# Neural-network predictions for real and hypothetical materials

Q: What does ML-r2SCAN+rVV10 give for triclinic YPSe3Te [P-1] (evaluated at temperature T = 300 K)?
A: The ρc_v is 1.35 MJ/(m³ K).

Q: What does ML-r2SCAN+rVV10 give for Y2Zn2Se5 [C2/m] (at 300 K)?
A: The ρc_v is 1.53 MJ/(m³ K).

Q: What does ML-r2SCAN meta-GGA give for Y3NaGeSe7 [P63] (at 300 K)?
A: The ρc_v is 1.63 MJ/(m³ K).

Task: estimate the ML-r2SCAN+rVV10 result for tetragonal LiLaTe2 [I-42d] (evaluated at temperature T = 300 K).
Answer: ρc_v 1.21 MJ/(m³ K)

Task: estimate the ML-r2SCAN meta-GGA result for triclinic CuZnW2O8 [P1] (evaluated at temperature T = 300 K).
Answer: ρc_v 2.74 MJ/(m³ K)

Q: What does ML-r2SCAN meta-GGA give for monoclinic SrBa5O6 [C2/m] (evaluated at temperature T = 300 K)?
A: The ρc_v is 1.89 MJ/(m³ K).

Task: estimate the ML-r2SCAN+rVV10 result for tetragonal Ag2MgSiSe4 [I-42m] (evaluated at temperature T = 300 K).
Answer: ρc_v 1.55 MJ/(m³ K)

Q: What does ML-r2SCAN+U give for NiRuSbO6 [P-31c] (at 300 K)?
A: The ρc_v is 2.77 MJ/(m³ K).

Task: estimate the ML-r2SCAN meta-GGA result for tetragonal Cu2ZnZrS4 [I-42m] (evaluated at temperature T = 300 K).
Answer: ρc_v 1.89 MJ/(m³ K)

Q: What does ML-r2SCAN+rVV10 give for orthorhombic Ca2SnSe4 [Cmmm] (evaluated at temperature T = 300 K)?
A: The ρc_v is 1.43 MJ/(m³ K).

Task: estimate the ML-r2SCAN meta-GGA result for BaTeF [C2/m] (at 300 K).
Answer: ρc_v 1.40 MJ/(m³ K)

Task: estimate the ML-r2SCAN meta-GGA result for monoclinic Ag2CdGeSe2S2 [C2] (evaluated at temperature T = 300 K).
Answer: ρc_v 1.57 MJ/(m³ K)

Task: estimate the ML-r2SCAN meta-GGA result for Ba2SnSF6 [Cc] (at 300 K).
Answer: ρc_v 2.04 MJ/(m³ K)

Task: estimate the ML-r2SCAN+rVV10 result for YInS2 [R-3m] (at 300 K).
Answer: ρc_v 1.55 MJ/(m³ K)

Q: What does ML-r2SCAN meta-GGA give for monoclinic Ni2SiO4 [C2/m] (evaluated at temperature T = 300 K)?
A: The ρc_v is 3.02 MJ/(m³ K).

Task: estimate the ML-r2SCAN+U result for triclinic Ba3SrMg4Ni4F24 [P-1] (evaluated at temperature T = 300 K).
Answer: ρc_v 2.77 MJ/(m³ K)

Task: estimate the ML-r2SCAN meta-GGA result for Hg4OF6 [P42/nmc] (at 300 K).
Answer: ρc_v 2.48 MJ/(m³ K)

Task: estimate the ML-r2SCAN meta-GGA result for monoclinic SbO(NbO4) [C2/c] (evaluated at temperature T = 300 K).
Answer: ρc_v 2.39 MJ/(m³ K)

Task: estimate the ML-r2SCAN meta-GGA result for rhombohedral BaY2TiO6 [R3] (evaluated at temperature T = 300 K).
Answer: ρc_v 2.31 MJ/(m³ K)

Q: What does ML-r2SCAN+rVV10 give for MgSn2S4 [P3m1] (at 300 K)?
A: The ρc_v is 1.60 MJ/(m³ K).

Task: estimate the ML-r2SCAN meta-GGA result for BaPAsO6 [P312] (at 300 K).
Answer: ρc_v 2.12 MJ/(m³ K)

Q: What does ML-r2SCAN+rVV10 give for triclinic NbSi3Ag3Te2S9 [P1] (evaluated at temperature T = 300 K)?
A: The ρc_v is 1.54 MJ/(m³ K).

Q: What does ML-r2SCAN+rVV10 give for rhombohedral K3Ag3P2 [R-3m] (evaluated at temperature T = 300 K)?
A: The ρc_v is 1.55 MJ/(m³ K).

Q: What does ML-r2SCAN meta-GGA give for rhombohedral Sc2TeSe2 [R-3m] (evaluated at temperature T = 300 K)?
A: The ρc_v is 1.47 MJ/(m³ K).

Task: estimate the ML-r2SCAN meta-GGA result for monoclinic Bi4PoTe4Se [P2/m] (evaluated at temperature T = 300 K).
Answer: ρc_v 1.16 MJ/(m³ K)

Q: What does ML-r2SCAN meta-GGA give for orthorhombic KNb7Cu2O16 [Pbcm] (evaluated at temperature T = 300 K)?
A: The ρc_v is 2.61 MJ/(m³ K).

Task: estimate the ML-r2SCAN meta-GGA result for PaTi3SiGe3Ir7 [I-4] (at 300 K).
Answer: ρc_v 2.34 MJ/(m³ K)

Task: estimate the ML-r2SCAN meta-GGA result for monoclinic CoInMo2O8 [C2/c] (evaluated at temperature T = 300 K).
Answer: ρc_v 2.63 MJ/(m³ K)

Q: What does ML-r2SCAN meta-GGA give for cubic Bi2Sn2O7 [Fd-3m] (evaluated at temperature T = 300 K)?
A: The ρc_v is 2.48 MJ/(m³ K).

Task: estimate the ML-r2SCAN meta-GGA result for triclinic Na2Ti3Pt3O13 [P-1] (evaluated at temperature T = 300 K).
Answer: ρc_v 2.63 MJ/(m³ K)

Q: What does ML-r2SCAN+rVV10 give for monoclinic K2SmAs2S7 [C2] (evaluated at temperature T = 300 K)?
A: The ρc_v is 1.41 MJ/(m³ K).

Q: What does ML-r2SCAN meta-GGA give for rhombohedral GaCr3TiSe8 [R3m] (evaluated at temperature T = 300 K)?
A: The ρc_v is 1.77 MJ/(m³ K).